Source of all values: a machine-learned model estimating the named method's output, not calculations or measurements. Some random noise has been added.

For the interfacial work of separation (both surfaces relaxed, impurity retained by the one that binds it more strongly) for Al(111) on calcium hexaboride-type LaB6(111) with F at a dose of 7.8e14 cm^-2 between them (remark: not checked against measurements), the surrogate r2SCAN value is 0.5 J/m2.
The surrogate r2SCAN+rVV10 number for the work of separation (relaxed separated slabs minus the joined interface, per unit area, with the impurity on its preferred side) of the Ru(0001)/Pd-ended PdCoO2(0001) (delafossite structure) stack with C at an areal density of 4.2 nm^-2 between the layers (remark: this method has passed no lab check, and failed one on pairs that react) is 4.61 J/m².
Our surrogate r2SCAN estimate of the work of adhesion (energy per area to part the interface into relaxed surfaces, leaving the impurity where the energy is lower) for the Sn(100)/ZrN(001) (rock salt structure) junction incorporating 9.5 F atoms per square nanometre (remark: not checked against measurements) is 0.15 J/m2.
The table lists the surrogate r2SCAN+rVV10 relaxed separation work (lower of the values for leaving the impurity on the film or on the substrate) for a film of Au(001) on FeB-type TiSi(110) with 1.2e15 H atoms per square centimetre at the interface (remark: this method has passed no lab check, and failed one on pairs that react) as 1.42 J/m².
We consider Pb(111) in contact with NaCl(001) (rock salt structure) across an interface containing an amount of H equivalent to 0.58 ML (remark: not checked against measurements), for which the surrogate r2SCAN relaxed separation work (lower of the values for leaving the impurity on the film or on the substrate) is 0.16 J/m².
Our surrogate r2SCAN+rVV10 estimate of the impurity-modified work of separation for the Ru(0001)/rock salt-type LiF(001) interface with B at 0.57 monolayer coverage (remark: this method failed a lab check: a work of adhesion's change between two substrates) is 0.7 J/m².
Using surrogate r2SCAN+rVV10, we find that the work of separation after relaxation for the interface between Au(111) and rock salt-type KCl(001) containing S at a dose of 1.0e15 cm^-2 (remark: this method failed a lab check: a work of adhesion's change between two substrates) is 0.4 J/m².
[surrogate r2SCAN] The work of adhesion (energy per area to part the interface into relaxed surfaces, leaving the impurity where the energy is lower) for rutile-type SnO2(100) coated with Au(001), with Al at 3.3 atoms per nm² at the boundary (remark: not checked against measurements) is 0.3 J/m2.
The surrogate r2SCAN+rVV10 number for the work of separation (relaxed, with the impurity staying on whichever surface gives the lower energy) of Ag(001) deposited over Al at 3.6 atoms per nm² on rutile-type MgF2(100) (remark: this method failed a lab check: a work of adhesion's change between two substrates) is 0.3 J/m².
System: TiN(001) on TaN-ended Ta2N(-12-11) (ε-Fe2N structure) with H at a coverage of 1/4 ML between them (remark: not checked against measurements); functional: surrogate r2SCAN; separation energy per unit area (after relaxation, impurity kept on the side that minimizes the energy): about 1.68 J/m2.
At the surrogate r2SCAN level, the interfacial work of separation for Ca(111) on N-ended Ta2N(11-21) (ε-Fe2N structure) with Cr at an areal density of 2.9 nm^-2 where the two meet (remark: not checked against measurements) is 1.96 J/m2.
The surrogate r2SCAN result for the relaxed work of separation (impurity left on the energetically preferred surface) of Ag(001) on β-gallia-type Ga2O3(100) with C at a coverage of 0.78 ML where the two meet (remark: not checked against measurements) is about 0.1 J/m².
With the surrogate r2SCAN+rVV10 functional, the relaxed separation work (lower of the values for leaving the impurity on the film or on the substrate) for Pd(001) on Sr-ended SrSnO3(010) (orthorhombic perovskite structure) with a sheet density of 1.2e15 Mg atoms per cm² between them (remark: this method failed a lab check: a work of adhesion's change between two substrates) works out to about 1.5 J/m².
In the case of the Ir(001)/rutile-type IrO2(101) boundary decorated with 8.8e14 atoms/cm² of C (remark: not checked against measurements), the work of separation (relaxed, with the impurity staying on whichever surface gives the lower energy) from surrogate r2SCAN is 2.3 J/m2.
When the W(110)/YAlO3(010) (orthorhombic perovskite structure) junction incorporating O at a coverage of 0.19 ML (remark: not checked against measurements) is treated with surrogate r2SCAN, the relaxed work of separation (impurity left on the energetically preferred surface) is about 2.1 J/m².
The surrogate r2SCAN+rVV10 result for the separation energy per unit area (after relaxation, impurity kept on the side that minimizes the energy) of the Sn(100)/rock salt-type ZrN(110) interface after the addition of F at a coverage of 0.90 ML (remark: this method has passed no lab check, and failed one on pairs that react) is about 0.2 J/m2.
The predicted relaxed separation work (lower of the values for leaving the impurity on the film or on the substrate) for an overlayer of Sb(0001) on fluorite-type CoSi2(111) with 2.7e14 Cr atoms per square centimetre at the buried interface (remark: not checked against measurements), using surrogate r2SCAN, is about 0.8 J/m².
Within surrogate r2SCAN+rVV10, the work of separation for the Pt(111)/andalusite-type Al2SiO5(101) interface with F impurities at 1.1e15 cm⁻² (remark: this method failed a lab check: a work of adhesion's change between two substrates) comes to 1.6 J/m2.
